Surrogate-model predictions

ML-predicted r2SCAN gives titanium diffusing interstitially in monoclinic zirconium(IV) oxide (charge state +1) a migration barrier of 2.75 eV.